Neural-network predictions for possibly hypothetical materials:

formula & symmetry & case & theory & result \\
\hline
RbBaP & P4/nmm & at 300 K & ML-r2SCAN+rVV10 & lattice thermal conductivity κl in the absence of isotopic disorder 1.01 W m⁻¹ K⁻¹ \\
CsNdW₂O₈ & C2/c & at 300 K & ML-r2SCAN & lattice thermal conductivity κl in the absence of isotopic disorder 2.70 W m⁻¹ K⁻¹ \\
La₅U₆TiCoO₂₇ & P2₁/m & at 300 K & ML-r2SCAN+U & lattice thermal conductivity κl in the absence of isotopic disorder 2.68 W m⁻¹ K⁻¹ \\
LiCdInP₂ & Cc & - & ML-r2SCAN & direction-averaged phonon thermal conductivity of the isotopically pure crystal at room temperature from the Boltzmann transport equation with r2SCAN 5.1 W m⁻¹ K⁻¹ \\
Be3Mn4Si3O12Te & P-43n & at 300 K & ML-r2SCAN+U & lattice thermal conductivity κl in the absence of isotopic disorder 9.2 W m⁻¹ K⁻¹ \\
CsRb2P & Fm-3m & at 300 K & ML-r2SCAN+rVV10 & lattice thermal conductivity κl in the absence of isotopic disorder 0.70 W m⁻¹ K⁻¹ \\
PtBe5 & F-43m & at 300 K & ML-r2SCAN & lattice thermal conductivity κl in the absence of isotopic disorder 20.3 W m⁻¹ K⁻¹ \\
CsSnC & Imm2 & temperature: 300 & ML-r2SCAN & direction-averaged phonon thermal conductivity of the isotopically pure crystal at room temperature from the Boltzmann transport equation with r2SCAN 1.73 W m⁻¹ K⁻¹ \\
AsF3 & P-4m2 & at 300 K & ML-r2SCAN & lattice thermal conductivity κl in the absence of isotopic disorder 1.10 W m⁻¹ K⁻¹ \\
C₆H₁₀INO₂ & P1̄ & at 300 K & ML-r2SCAN+rVV10 & lattice thermal conductivity κl in the absence of isotopic disorder 1.20 W m⁻¹ K⁻¹ \\
Ra3Al10TiO20 & C2/m & at 300 K & ML-r2SCAN & lattice thermal conductivity κl in the absence of isotopic disorder 4.2 W m⁻¹ K⁻¹ \\
NaSrBiSe₃ & C2 & temperature: 300 & ML-r2SCAN+rVV10 & direction-averaged phonon thermal conductivity of the isotopically pure crystal at room temperature from the Boltzmann transport equation with r2SCAN 1.19 W m⁻¹ K⁻¹ \\